| Compound | Theory | Interface energy [J/m²] |
|---|---|---|
| VNi3/Si(111) interface | ML-r2SCAN | -0.28 |
| Ca/Ga2AsSb(001) interface | ML-r2SCAN | -3.29 |
| Ti2Ga on Si(111), with segregated Mo | ML-r2SCAN | 0.19 |
| Ni5Ga3 on Ga2AsSb(001) | ML-r2SCAN | 0.91 |